Surrogate-model predictions

Ge, interstitial manganese diffusion, q = 0 by surrogate r²SCAN → migration barrier 0.33 eV
monoclinic ZrO$_{2}$ in No. 14, Te$_{\mathrm{O}}$–O$_{\mathrm{i}}$ complex by ML-predicted HSE (remark: shallow levels aren't counted) → transition level above valence band (+4/+2) 1.32 eV
rhombohedral AlLaO$_{3}$, W$_{\mathrm{Al}}$–W$_{\mathrm{Al}}$ complex by surrogate HSE → binding energy (positive if they attract) (W_Al(0) + W_Al(0) → W_Al–W_Al(0)) 0.69 eV
monoclinic indium gallium zinc oxide in P2/m, no. 10, pair made of a K-for-Zn substitution and a Zn vacancy, an ordered alloy by estimated HSE → binding energy (positive if they attract) (between neutral defects) 2.19 eV
monoclinic ordered Hf$_{0.5}$Zr$_{0.5}$O$_{2}$ in No. 7, P$_{\mathrm{O}}$–Zn$_{\mathrm{Zr}}$ complex, long-range-ordered alloy by estimated HSE (remark: shallow levels aren't counted) → transition level above valence band (+6/+5) 0.38 eV
zinc-blende GaP in F-43m, Na on Ga's site next to interstitial N by ML-HSE (remark: shallow levels aren't counted) → transition level above valence band (+1/0) 0.17 eV
cubic Y$_{2}$O$_{3}$, Fe$_{\mathrm{Y}}$–Sr$_{\mathrm{Y}}$ complex by ML-estimated HSE → binding energy (positive if they attract) (Fe_Y(0) + Sr_Y(-1) → Fe_Y–Sr_Y(-1)) 0.24 eV
2H-MoS2 in P63/mmc, Si on Mo's site next to Si on S's site by surrogate HSE (remark: shallow levels aren't counted) → transition level below conduction band (0/-1) 1.09 eV